Estimated by a model fitted to DFT

Crystal	Space group	Case	Method	Result
α-Al2O3	-	In_Al substitutional defect next to substitutional Sn on the Al site	ML-predicted HSE06	complex binding energy for total charge -1 0.24 eV
3C-SiC	F-43m	Ge_Si substitution paired with a H_i interstitial	ML-estimated HSE06	energy lowering upon pairing, Ge_Si(0) + H_i(+1) → Ge_Si–H_i(+1) 0.13 eV
monoclinic ZrO2	-	Be_Zr-Zn_Zr complex	ML-HSE06	binding energy associated with Be_Zr(+1) + Zn_Zr(+1) → Be_Zr–Zn_Zr(+2) 1.01 eV
monoclinic HfO2	-	substitutional P on the Hf site with Ti on the Hf sublattice as its nearest neighbour	surrogate HSE06	binding energy of the complex formed via P_Hf(+1) + Ti_Hf(-1) → P_Hf–Ti_Hf(0) 0.52 eV
diamond cubic silicon	-	vanadium interstitial defect paired with a Co interstitial defect	estimated hybrid DFT (HSE06)	E<sub>b</sub> for Co<sub>i</sub> (q = +1) + vanadium<sub>i</sub> (q = +1) ⇌ (Co<sub>i</sub>-vanadium<sub>i</sub>) (q = +2) (positive = bound) 0.06 eV
wurtzite AlN	P63mc	hafnium in place of one aluminum atom paired with nickel in place of one aluminum atom	ML-predicted HSE06	binding energy of the pair in charge state +1 0.05 eV
wurtzite GaN	P63mc	Ca occupying one Ga site directly beside one Cl atom in an interstitial position	ML-HSE06	binding energy with pair and constituents neutral 2.92 eV
monoclinic Ga2O3	-	interstitial Be paired with an O_i interstitial	ML-HSE06	binding energy of the pair in charge state 0 2.83 eV
quartz-type GeO2	-	Ti_Ge substitutional defect and substitutional N on the O site on neighbouring sites	ML-estimated HSE06	binding energy (positive if they attract) (N_O(+1) + Ti_Ge(0) → N_O–Ti_Ge(+1)) 0.07 eV
α-quartz SiO2	-	Ca on the Si sublattice next to the K_i defect	ML-estimated HSE06	binding energy (positive if they attract) (Fermi level at the conduction band's bottom) 0.27 eV
diamond	-	complex of oxygen replacing a carbon atom and scandium on the carbon site	estimated HSE06	Fermi-level-dependent binding energy at the valence band's top 3.96 eV
HfZrO4	Pc	Zn_Zr substitutional defect paired with the As-on-O substitution at nearest-neighbour distance, an ordered alloy	ML-HSE06	binding energy (positive if they attract) (As_O(-1) + Zn_Zr(-2) → As_O–Zn_Zr(-3)) 0.31 eV
wurtzite ZnO	-	single Na atom replacing Zn and As at a site normally held by Zn on neighbouring sites	ML-HSE06	binding energy for E_F pinned at the valence band's top 1.51 eV